Q: What does ML-r²SCAN with HSE06 band edges give for Cu on Ba's site in BaMo4O8(PO4)2 (space group I-42m) (remark: further charges may be stable)?
A: The ε(+1/0) − E_v is 0.59 eV.

Q: What does ML-r²SCAN+rVV10 give for amorphous C81B19 at 3.440 g/cm³ (remark: a learned potential made the glass)?
A: The energy of formation ΔE_f is 0.56 eV per atom.

Q: What does ML-r2SCAN give for an isolated Hf solute atom in Mo (space group Fm-3m)?
A: The solution energy relative to the elemental solute is -0.40 eV.

Q: What does ML-r²SCAN+U+rVV10 give for InCrCl6 (space group R3)?
A: The effective hole mass is 5.4 m_0.

Task: estimate the ML-r2SCAN result for Ga3Zr5C (space group P6_3/mcm).
Answer: intraband plasma frequency 2.62 eV

Q: What does ML-r2SCAN give for ReZnO3 (space group Pmma)?
A: The predicted VBM–CBM gap is 0.77 eV.

Task: estimate the ML-r²SCAN+rVV10 result for Bi3LaO4Br4 (space group C2/m).
Answer: formation energy per atom -1.81 eV per atom

Q: What does ML-r2SCAN give for Ti4FeCu5 (space group P4/mmm)?
A: The G is 51 GPa.

Task: estimate the ML-r2SCAN result for In4PdRu3 (space group Im-3m) (remark: without LO-TO splitting).
Answer: highest optical phonon frequency at Γ 211 1/cm

Q: What does ML-r²SCAN+rVV10 give for In2TlSb3S12 (space group C2)?
A: The B_0 is 24.9 GPa.

Q: What does ML-r²SCAN+U give for Ti2CoSr3O9 (space group P-3m1) (remark: without LO-TO splitting)?
A: The highest optical phonon frequency at Γ is 815 1/cm.

Task: estimate the ML-r²SCAN+rVV10 with HSE06 band edges result for RbLuS2(10-11) [R-3m] with a MoTe2(0001) [P6_3/mmc] overlayer.
Answer: valence band offset ΔE_v (positive if lower in RbLuS2) 0.48 eV

Task: estimate the ML-r²SCAN+rVV10 with HSE06 band edges result for SnS2(0001) [P-3m1] with a MoS2(0001) [R3m] overlayer.
Answer: valence band offset ΔE_v (positive if lower in SnS2) 1.58 eV

Q: What does ML-r2SCAN give for BaZnSe2S6 (space group P2_1/c) (remark: without LO-TO splitting)?
A: The highest optical phonon frequency at Γ is 438 1/cm.

Q: What does an ML model of a learned potential give for As-Te-Sb glass (21 at.% Te and 12 at.% Sb, balance As)?
A: The density (d) is 5.23 g/cc.

Task: estimate the ML-r2SCAN result for titanium aluminum calcium oxide glass (Ti0.5Al0.29Ca0.21O1.645) (remark: a learned potential made the glass).
Answer: static relative permittivity 17.4

Task: estimate the ML-HSE06 result for interstitial O in Ta2SbO7 (space group C2/c) (remark: further charges may be stable).
Answer: ε(+1/0) − E_v 0.99 eV

Q: What does ML-r²SCAN on a learned potential's paths give for Nb diffusion via vacancies in Al3Nb5 (space group I4/mcm) (path: the easiest)?
A: The activation energy for migration is 0.72 eV.

Task: estimate the ML-r2SCAN result for SeF6 (space group P-3m1).
Answer: r2SCAN electronic dielectric constant 1.97

Task: estimate the ML-HSE06 result for the Pb3Mg2O8(21-30) surface (space group P6_3mc) (from the bulk band edges).
Answer: ionization potential 7.72 eV

Task: estimate the ML-r2SCAN result for BaCu(HfO3)2 (space group Pmn21) (remark: without LO-TO splitting).
Answer: highest optical phonon frequency at Γ 780 1/cm

Task: estimate the ML-r2SCAN result for the a-SiO2/a-HfO2 heterostructure with a ternary oxide interlayer of 75 cation% Ho and 25 cation% In (remark: a learned potential made the glass; this method failed a lab check; the HfO2 is largely crystalline).
Answer: V_th shift -0.281 V

Task: estimate the ML-r2SCAN result for Au4In4Mn3Ta3Mg2La4 (space group R3m).
Answer: intraband plasma frequency 1.76 eV

Task: estimate the ML model of the study of a defect (r²SCAN, against HSE06's band edges) result for C at the P position in Sn2Ca2AsP3 (space group C2) (remark: further charges may be stable).
Answer: defect formation energy (DFE) with E_F at the center of the band gap, under defect-favoring growth conditions 3.00 eV

Q: What does ML-r²SCAN+rVV10 give for K4Rb2UW2S12 (space group P-1)?
A: The electron effective mass m* is 13.1 m_0.

Q: What does ML-r²SCAN+D3 give for Se-Ge-Si glass (24 at.% Ge and 5 at.% Si, balance Se) (remark: a learned potential made the glass)?
A: The per-atom formation energy is -0.18 eV per atom.

Q: What does ML-DD-RSH-CAM give for C at the As position in ZnAs2 (space group P4_32_12) (remark: further charges may be stable)?
A: The ε(0/-1) − E_v is 0.22 eV.

Q: What does ML-PBEsol give for Ba7La14Nb5Sb15 (space group Cmm2)?
A: The predicted VBM–CBM gap is 0.00 eV.

Q: What does ML-r2SCAN give for a neutral Nd vacancy in Nd3Sc3Al3Si12BiOs4 (space group C2/m) (Nd-rich)?
A: The E_f is 4.26 eV.

Q: What does ML-r²SCAN+rVV10 with HSE06 band edges give for CuInSe2(110) [I-42d] with a SrCaGe(001) [Pnma] overlayer?
A: The valence band offset ΔE_v (positive if lower in CuInSe2) is 0.65 eV.

Task: estimate the ML-r²SCAN+rVV10 with HSE06 band edges result for CaO(100) [Fm-3m] with a GeO2(110) [P4_2/mnm] overlayer, fit 2.
Answer: valence band offset ΔE_v (positive if lower in CaO) -2.94 eV

Task: estimate the ML-r2SCAN result for Cu4Zn7Mg17Y6 (space group P2/c).
Answer: formation energy per atom -0.17 eV per atom